Surrogate-model predictions

Crystal; Space group; Case; Method; Remark; Result
monoclinic HfO2; P21/c; Al_Hf-Br_O pair; surrogate HSE06; shallow levels aren't counted; ε(0/-2) above the valence band maximum 5.54 eV
hexagonal La2O3; P-3m1; complex of the Y_La substitutional defect and interstitial Cl at nearest-neighbour separation; surrogate HSE06; shallow levels aren't counted; ε(+1/0) − E_V 2.54 eV
rhombohedral LaAlO3; R-3c; nearest-neighbour pair of a vacancy on the Al sublattice and Mo substituting for La; ML-predicted HSE06; shallow levels aren't counted; -2/-3 level relative to the VBM 3.94 eV
InGaZnO4; P2/m; single Ti atom replacing In as a nearest neighbour of the O interstitial, an ordered alloy; ML-HSE06; shallow levels aren't counted; transition level for +2/+1 relative to the VBM 0.22 eV
Hf0.5Zr0.5O2 in hafnia's polar orthorhombic form, with Hf and Zr in alternate (001) planes; -; Ga_Hf substitution paired with silicon substituting for zirconium; surrogate HSE06; shallow levels aren't counted; transition level above valence band (-1/-3) 5.19 eV
zinc-blende ZnS; -; C_Zn-O_S pair; surrogate HSE06; shallow levels aren't counted; 0/-2 level, VBM-referenced 2.9 eV
zinc-blende BAs; -; interstitial H directly beside Ba occupying one B site; estimated HSE06; shallow levels aren't counted; location of ε(+2/+1) above the valence band edge 0.14 eV
wurtzite GaN; -; extra, interstitial Be atom next to interstitial Ga; ML-estimated HSE06; shallow levels aren't counted; (+2/+1) level measured from the valence band maximum 2.59 eV
alpha-Al2O3; R-3c; V_Al vacancy beside Te on the O site; ML-estimated HSE06; shallow levels aren't counted; E(+2/+1) − E_VBM 1.65 eV
3C-SiC; -; Li_i defect and Pd at a site normally held by Si side by side; estimated HSE06; shallow levels aren't counted; 0/-1 charge-state transition energy above the VBM 1.37 eV
cubic BN; -; O-on-N substitution adjacent to substitutional Zn on the B site; ML-predicted HSE06; shallow levels aren't counted; +1/0 level relative to the VBM 0.12 eV
rutile SnO2; -; N-on-O substitution immediately neighbouring a single Ni interstitial; ML-predicted HSE06; shallow levels aren't counted; thermodynamic +6/+5 level above the valence band 0.02 eV
w-AlN; -; one Mo atom in place of a host Al atom directly beside the Si_Al substitutional defect; estimated HSE06; shallow levels aren't counted; ε(+3/+2) − E_V 1.38 eV
α-quartz GeO2; P3121; Be_Ge-Ga_Ge pair; surrogate HSE06; shallow levels aren't counted; -2/-3 level relative to the VBM 4.01 eV
β-Si3N4; -; Be on Si's site next to C on Si's site; estimated HSE06; shallow levels aren't counted; ε(0/-1) above the valence band maximum 1.08 eV
diamond cubic Si; -; nearest-neighbour configuration of F substituting for Si and C at a site normally held by Si; ML-HSE06; shallow levels aren't counted; location of ε(+2/+1) above the valence band edge 0.23 eV